crystal, theory, remark, conduction band offset of AlAs₀.₇₅P₀.₂₅ with respect to Al₀.₁₈₇₅Ga₀.₈₁₂₅As₀.₄₃₇₅P₀.₅₆₂₅ [eV]
"Al₀.₁₈₇₅Ga₀.₈₁₂₅As₀.₄₃₇₅P₀.₅₆₂₅/AlP₀.₂₅As₀.₇₅, strained to Si₀.₀₃₁₂₅Ge₀.₉₆₈₇₅ (001)", ML-HSE06 with spin–orbit coupling, this method failed a lab check, -0.22